Machine-learning estimates, not calculations

Formula & Space group & Case & Theory & Remark & Result \\
\hline
bulk hexagonal BN & - & C on N's site next to Na on B's site & ML-HSE06 & - & binding energy (positive if they attract) (C_N(+1) + Na_B(0) → C_N–Na_B(+1)) 2.77 eV \\
tetragonal SrTiO3 & I4/mcm & Al_Ti substitution next to a Zr_Ti substitution & ML-estimated HSE06 & - & binding energy with pair and constituents neutral -0.04 eV \\
HfZrO4 & Pc & interstitial Al atoms, q = +1, ordered ferroelectric & estimated r2SCAN & - & migration barrier 1.99 eV \\
4H-SiC & - & one Cl atom in place of a host C atom immediately neighbouring one Ni atom in an interstitial position & ML-HSE06 & shallow levels aren't counted & transition level above valence band (0/-1) 2.78 eV \\
wurtzite GaN & - & extra, interstitial Cu atom beside a P_Ga substitution & ML-HSE06 & shallow levels aren't counted & +3/+1 level relative to the VBM 1.78 eV \\
θ-Al2O3 & - & nearest-neighbor pair of a missing Al atom and substitutional Sn on the Al sublattice & ML-estimated HSE06 & - & binding energy (positive if they attract) (Sn_Al(+1) + v_Al(-1) → Sn_Al–v_Al(0)) 0.67 eV \\
ZrO2 & P42/nmc & interstitial nickel diffusion, tetragonal, charge +2 & surrogate r2SCAN & - & rate-limiting migration barrier 2.27 eV \\
zinc-blende GaAs & F-43m & O on As's site next to Re on Ga's site & ML-HSE06 & - & binding energy (positive if they attract) (O_As(0) + Re_Ga(0) → O_As–Re_Ga(0)) 0.83 eV \\
monoclinic HfO2 & P21/c & interstitial H as a nearest neighbour of the Sn-on-Hf substitution & ML-HSE06 & shallow levels aren't counted & transition level above valence band (-1/-3) 4.81 eV \\
diamond cubic Si & - & Ag on the Si site paired with a Ni_i interstitial & ML-predicted HSE06 & shallow levels aren't counted & position of the +1/0 level above the VBM 0.2 eV \\
crystalline InGaZnO4, with Ga and Zn ordered in rows & - & Ta on In's site next to Zn on Ga's site & ML-predicted HSE06 & - & Fermi-level-dependent binding energy at the valence band's top 0.09 eV \\
beta-Si3N4 & P63/m & Ge_Si-Na_i pair & ML-estimated HSE06 & shallow levels aren't counted & (-1/-3) level measured from the valence band maximum 5.74 eV \\
wurtzite AlN & - & As on N's site next to Ga on Al's site & ML-predicted HSE06 & - & binding energy (positive if they attract) (Fermi level at the conduction band's bottom) 0.14 eV \\
α-quartz SiO2 & - & F on O's site next to interstitial Be & surrogate HSE06 & - & binding energy for all-neutral constituents 1.54 eV \\
bulk 2H-MoS2 & - & Cl on S's site next to Li on Mo's site & ML-HSE06 & shallow levels aren't counted & -1/-2 level, VBM-referenced 0.79 eV \\
C & Fd-3m & rhenium hopping via vacancies, diamond-cubic, on C's site, paired with a vacancy of C, charge +1 & ML-r2SCAN & - & migration barrier 7.99 eV \\
c-In2O3 & - & Mg_In-Se_O complex & ML-predicted HSE06 & - & binding energy for all-neutral constituents 1.11 eV \\
zinc-blende GaP & - & W interstitial carrying total charge +2 & surrogate r2SCAN & - & energy barrier for diffusion (excluding formation) 1.43 eV \\
diamond-cubic Ge & Fd-3m & Fe-on-Ge substitution adjacent to the S-on-Ge substitution & ML-predicted HSE06 & shallow levels aren't counted & +1/0 level relative to the VBM 0.34 eV \\
quartz-type GeO2 & - & Ti on Ge's site next to Zr on Ge's site & surrogate HSE06 & - & charge-conserving binding energy for Ti_Ge(+1) + Zr_Ge(0) → Ti_Ge–Zr_Ge(+1) 0.4 eV \\
orthorhombic Si2N2O & - & Sn substituting for Si with the Si vacancy as its nearest neighbour & estimated HSE06 & - & binding energy of the neutral pair 1.25 eV \\
SiGe, ordered as zinc blende (the real alloy is random) & - & complex of Au in place of one Si atom and a K_i interstitial & ML-estimated HSE06 & - & complex binding energy for total charge -1 0.89 eV \\
rutile SnO2 & - & 1NN complex of C on the O sublattice with Ti on the Sn sublattice & ML-predicted HSE06 & - & fixed-charge binding energy for C_O(-1) + Ti_Sn(0) → C_O–Ti_Sn(-1) -0.1 eV \\
rutile TiO2 & - & nearest-neighbour configuration of the K_Ti substitutional defect and C at an interstitial site & surrogate HSE06 & - & energy lowering upon pairing, K_Ti(-3) + C_i(+4) → K_Ti–C_i(+1) 1.17 eV \\